# Properties predicted by machine learning

[ML-r²SCAN+rVV10] Cs2Na2ThTe4 (space group C2/m): energy of the next conduction band above the lowest one = 0.60 eV
[ML-r²SCAN+rVV10] Cs2(NH3)4SeO4 (space group P-42_1c): energy of the next conduction band above the lowest one = 0.61 eV
[ML-r²SCAN+rVV10] Rb2Li2ThTe4 (space group C2/m): energy of the next conduction band above the lowest one = 0.75 eV
[ML-DFT-r2SCAN] Ba4Sn3H13Br5N3Cl5 (space group Cm): energy of the next conduction band above the lowest one = 0.16 eV